Properties predicted by machine learning for materials that may not exist (not first-principles results):

When CuAl₂NSe₂ in I-4m2 is calculated with ML-r2SCAN+rVV10, the density is 4.60 g/cm³.